To the reader: each result here is what a machine-learned model estimates the named functional would give, not a calculation or measurement. Some random noise has been added.

In estimated DFT (r2SCAN), the interfacial work of separation associated with an interface holding a sheet density of 1.3e15 O atoms per cm² between CoAl(110) and Mo-ended Mo3Si(001) (remark: not checked against measurements) is 1.2 J/m².
The estimated r2SCAN+rVV10 value of the work of separation after relaxation for Sn(100)/Li3PO4(110) with 1 ML of F between film and substrate (remark: this method failed a lab check: a work of adhesion's change between two substrates) is 0.65 J/m².
Question: For the interface between Bi(0001) and NiSi2(110) containing N impurities at 1.3e15 cm⁻² (remark: this method has passed no lab check, and failed one on pairs that react), what is the impurity-modified work of separation in estimated r2SCAN+rVV10? Answer: 0.68 J/m².
Note that the estimated DFT (r2SCAN) segregation energy per atom (most stable interface position minus a position inside the semiconductor) for P on the Ge sublattice at the interface of Ge(001) with an overlayer of Ni2Ga3 (remark: an idealized interface) is -1.0 eV.
When a single Ni interstitial held at the dopant-decorated vacancy SnV in diamond cubic Si (Fd-3m) (remark: all defects neutral) is treated with estimated hybrid DFT (HSE06), the interstitial-to-cluster binding energy is 2.69 eV.
Note on cadmium at the scandium position adjacent to a fluorine interstitial in cubic scandium(III) oxide (Ia-3, no. 206): binding energy (positive if they attract) (between neutral defects) with estimated hybrid DFT (HSE06) is 0.3 eV.
For reference, the estimated hybrid DFT (HSE06) binding energy (neutral defects, positive means attraction) for Ni on B's site next to interstitial vanadium in h-BN (P63/mmc) is 1.9 eV.
